Estimates, from a fitted model

# ML-estimated band gap energy [electron-volts]; ML-estimated thermal expansion coefficient α [10⁻⁶/K]; ML-estimated Debye temperature [K]
Cr0.97Mo0.03ReO4 is 0.61, 5.4, 562
Mn3Sn2O7 is 2.64, 7.9, 449
Cs2Ni2I3Cl3 is 2.06, 30.4, 138
Sm(AgSe)3 is 1.11, 14.9, 185
Ce2Br6O19 is 3.55, 28.0, 241
AgGeNbO5 is 3.26, 7.1, 353
C2/m Mn(YSe2)2 is 2.07, 8.2, 225
Te0.05W0.95O3 is 2.78, 5.4, 395
CsGd0.85ZnTe3Sb0.15 is 1.85, 22.6, 145
CdAg2(SbS3)2 is 1.79, 14.9, 184
Pm-3m KAu is 1.78, 36.0, 148
Mn0.8Ni0.2O is 3.29, 11.9, 504
CsTaMoO6 is 3.25, 9.5, 303
CsTb9(Cd2S9)2 is 2.38, 8.9, 237
Sr3CaNi2W2O12 is 3.08, 11.0, 435
C2/c LiZr2Cu3O6 is 3.26, 5.8, 392
Cd0.926Ga0.0165Al0.0495Se1.008 is 1.87, 4.8, 185
Na3Co(BO2)5 is 3.35, 16.0, 510
Rb2C3Pb3O9F2 is 4.28, 23.7, 243
Y4C3 is 1.01, 8.7, 334
Cu2O0.82Li0.18 is 2.21, 7.8, 236
EuCd4Te5 is 1.60, 10.6, 151
P0.75S0.25N0.927 is 4.00, 9.1, 459
Na2Pd0.92Co0.08Cl4 is 1.75, 41.0, 214